Estimates, from a fitted model

Columns: ML-estimated volume per atom [Å³]; ML-estimated enthalpy of formation ΔH_f [eV/at.]; ML-estimated thermal conductivity [W/(m K)]; ML-estimated thermal expansion coefficient α [×10⁻⁶ K⁻¹]; ML-estimated Debye temperature [kelvin]
Au$_{7}$Cd$_{16}$Sm$_{6}$ = 22 -0.49 20 16.5 194
NdAgS$_{2}$ = 22 -1.54 1.0 14.1 249
SbH$_{4}$NO$_{6}$ = 10.5 -0.91 1.4 27.1 282
ReZnBa$_{2}$S$_{6}$ = 24 -1.36 0.9 15.1 238
V$_{2}$CeLiGeH$_{2}$O$_{7}$ = 11.0 -2.32 2.3 10.8 461
LaHS2O8 = 12.3 -2.13 2.6 13.9 373
P2CoH9S2NO7 = 10.3 -1.20 1.4 21.1 366
GaGdRb$_{2}$Ge$_{4}$O$_{12}$ (C2/c, #15) = 15.6 -2.29 2.1 9.3 360
BH$_{10}$I$_{4}$O$_{2}$Ru$_{2}$Sb = 17.5 -0.50 1.4 26.0 162
GeSbSe = 28 -0.21 2.3 12.1 193
SrP$_{3}$HO$_{9}$ = 12.3 -2.53 1.4 15.6 427
W$_{3}$Ce = 18.7 0.09 20 6.0 243
Er2InSi2 = 21 -0.71 16 12.6 286
TlK$_{4}$C$_{7}$N$_{3}$O = 19.4 -0.16 1.4 27.0 208
SnH10Er6S2N4Cl6 = 16.2 -1.45 1.6 16.2 243
NdH5S2O8 = 11.0 -1.65 1.3 21.3 330
Mn$_{1.69}$Fe$_{1.31}$Sn = 14.7 -0.05 5.7 17.4 311
Ca8TlAu3O14 = 13.6 -2.24 2.1 12.8 362
PC$_{3}$H$_{3}$OCl$_{2}$ = 15.0 -0.32 1.8 32.0 199
Eu2PO4 = 14.6 -3.23 2.5 12.0 356
BrC$_{7}$H$_{8}$LiN$_{2}$ = 11.1 -0.13 2.0 29.2 275
LaRuI6 = 39 -0.89 0.52 24.2 119
BiNa$_{3}$H$_{4}$S$_{2}$O$_{11}$ = 11.5 -1.54 1.0 20.5 342
AuGdOSe = 18.7 -1.97 1.8 12.9 196